According to ML-r2SCAN+rVV10 with HSE06 band edges, a P-6m2 NbN(10-10)/Fm-3m Li3Sb(110) stack, lattice match 2 (remark: this method failed a lab check) has an electron barrier of 0.8 eV.

According to ML-r2SCAN+rVV10 with HSE06 band edges, Cmcm ScGe(010) on F-43m CdTe(110) (remark: this method failed a lab check) has an electron barrier of 0.2 eV.

At the ML-r2SCAN+rVV10 with HSE06 band edges level, a Pm-3m AuZn(110)/F-43m HoNiSb(100) stack (remark: this method failed a lab check; 4f levels left out) shows an electron barrier of 0.2 eV.

At the ML-r2SCAN+rVV10 with HSE06 band edges level, an Im-3m Na(110)/Fm-3m MgO(100) stack (remark: this method failed a lab check) shows an electron barrier of 2.4 eV.

At the ML-r2SCAN+rVV10 with HSE06 band edges level, a P4/mmm PdHg(110)/Pa-3 MgSe2(100) stack (remark: this method failed a lab check) shows an electron barrier of 1.5 eV.

At the ML-r2SCAN+rVV10 with HSE06 band edges level, a R-3m Sb(0001)/P63mc AlN(11-20) stack, lattice match 2 (remark: this method failed a lab check) shows an electron barrier of 3.2 eV.

According to ML-r2SCAN+rVV10 with HSE06 band edges, a Fm-3m Cu(110)/C2/m AlWO4(20-1) stack (remark: this method failed a lab check) has an electron barrier of 0.4 eV.

According to ML-r2SCAN+rVV10 with HSE06 band edges, a Fddd TiSi2(111)/Pmn21 Cu2MgSiS4(010) stack (remark: this method failed a lab check) has an electron barrier of 1.7 eV.

According to ML-r2SCAN+rVV10 with HSE06 band edges, a P63/mmc Ti(10-11)/F-43m TiPtGe(100) stack (remark: this method failed a lab check) has an electron barrier of 1.0 eV.

According to ML-r2SCAN+rVV10 with HSE06 band edges, a Fm-3m Rh2P(100)/P2/c GdTaO4(11-1) stack (remark: this method failed a lab check; 4f levels left out) has an electron barrier of 1.9 eV.

According to ML-r2SCAN+rVV10 with HSE06 band edges, P63/mmc Mo2GaC(0001) on P42/mnm ZnSb2O6(101) (remark: this method failed a lab check) has an electron barrier of -0.3 eV.

At the ML-r2SCAN+rVV10 with HSE06 band edges level, a Cmcm BaPd(010)/Pnma Nd2S3(101) stack, lattice match 2 (remark: this method failed a lab check; 4f levels left out) shows an electron barrier of -0.3 eV.

According to ML-r2SCAN+rVV10 with HSE06 band edges, a Pm-3m NbO(110)/P63/mmc MoTe2(0001) stack (remark: this method failed a lab check) has an electron barrier of 0.2 eV.

At the ML-r2SCAN+rVV10 with HSE06 band edges level, Fm-3m TaN(100) on P-3m1 SrZn2P2(0001), fit 2 (remark: this method failed a lab check) shows an electron barrier of 0.4 eV.

According to ML-r2SCAN+rVV10 with HSE06 band edges, a Cmcm NbB(010)/P-4m2 InGaP2(112) [zincblende (110)] stack (remark: this method failed a lab check) has an electron barrier of 1.0 eV.

At the ML-r2SCAN+rVV10 with HSE06 band edges level, a Pm-3m ErMg(110)/P-31m CdAs2O6(10-12) stack (remark: this method failed a lab check; 4f levels left out) shows an electron barrier of -0.1 eV.